Rough figures, taken from calculations and perturbed at random

monoclinic hafnium dioxide, complex of a substitutional N impurity at the O site and a substitutional N impurity at the O site by approximate HSE (remark: N_O–N_O(+6) may not be converged) => E_b (N_O²⁺ + N_O⁴⁺ -> (N_O-N_O)⁶⁺, positive means attraction) 1.34 eV
Y2O3 (space group Ia-3), Zr migration by the interstitial mechanism, bixbyite, charge +4 by approximate r²SCAN (remark: r2SCAN's barrier changed by -0.51 eV from the smaller supercell to the larger, so it may not be converged in the cell's size; In r2SCAN a form with the displaced host atom further from the guest, or the host further rearranged, lies up to 0.5 eV below the lowest compact form) => 3D migration energy barrier E_m 2.17 eV
m-zirconium oxide, complex of a substitutional La impurity at the Zr site and a substitutional La impurity at the Zr site by approximate HSE => E_b (n-type limit, E_F = E_c, positive means attraction) -0.03 eV
zircon-type hafnium orthosilicate, complex of Si on the Hf site and a vacancy on the Hf sublattice by approximate HSE (remark: the host may rearrange around Si_Hf–v_Hf(+3); the host may rearrange around Si_Hf(+2); the host may rearrange around v_Hf(+2)) => E_b (p-type limit, E_F = E_v, positive means attraction) 1.11 eV
wurtzite zinc(II) oxide, complex of a substitutional Ga impurity at the Zn site and a vacancy on the Zn sublattice by approximate HSE => E_b (E_F = E_v + E_g/2, positive means attraction) 0.76 eV
low quartz (silicon dioxide), complex of a substitutional F impurity at the O site and a substitutional P impurity at the Si site by approximate HSE (remark: F_O–P_Si(+2) may not be converged) => charge-state transition level (2+/0) referenced to the VBM 3.34 eV
wurtzite aluminium nitride (space group P6₃mc), interstitial Mo diffusion, +2 charge state, unpaired electrons: 2 by approximate HSE => (0 0 1) in-plane migration barrier 2.41 eV
beta-Ga2O3 (space group C2/m), Al on Ga's site next to Sn on Ga's site by approximate HSE => E_b (neutral defects, positive means attraction) -0.25 eV